Approximate values: calculated results with some random noise added.

Approximate r2SCAN (Ansatz, on VASP's structure) n-SBH change for a substitutional boron impurity at the amorphous-Co0.50Si0.50-on-Si contact (sample 4, atomic plane 1, Si site 3, first shell of 3 Co and 2 Si): about 0.1 eV.
The approximate r2SCAN (VASP, relaxed, force limit: 0.025) n-SBH change for C at void site 1 (no neighbors) in the film of an a-Ti0.33Si0.67/Si contact (sample 4) is about -0.1 eV.
If you need the n-SBH change for As substituting for Ge in plane 2 (site 2, 4 Ge neighbors) at the a-Ti0.50Ge0.50/Ge interface, sample 1, approximate HSE06 (VASP, unrelaxed) gives -0.42 eV.
The n-SBH change obtained with approximate HSE06 with spin–orbit coupling for a substitutional gallium impurity at the amorphous-Ti0.50Si0.50-on-Si contact (sample 9, atomic plane 2, Si site 4, first shell of 2 Ti and 4 Si) is 0.04 eV.
What does approximate r2SCAN (VASP, relaxed, force limit: 0.01) give for the n-SBH change of P replacing Si in atomic plane 1 of the interface between amorphous Ti0.50Si0.50 and Si (site 5, coordinated to 1 Ti and 4 Si, wide sample 6)? about -0.03 eV.
The approximate r2SCAN (VASP, unrelaxed) data give the n-SBH change for silicon contacted by amorphous Ti0.50Si0.50 (wide sample 5) with P in place of Si at site 7 of plane 4 (4 neighboring Si atoms) as -0.5 eV.
